# Predictions of a model fitted to DFT for real and hypothetical materials (not simulated directly)

* CuFeF6 (space group R-3): ML-r²SCAN+U (remark: without LO-TO splitting) highest phonon wavenumber at q = 0 (without LO–TO splitting) 580 cm-1
* LaPd₃/InGaAs₂(001): ML-r2SCAN meta-GGA interfacial energy per unit area (γ_int) 0.0 J/m^2
* NiSn4Te4S3 (space group P6/mmm): ML-r2SCAN meta-GGA shear modulus 14 GPa
* MgTiO₃(101̄4) with a SrSiO₃(101̄) overlayer: ML-r²SCAN+rVV10 (remark: this method failed a lab check) work of separation per unit area 1.0 J/m^2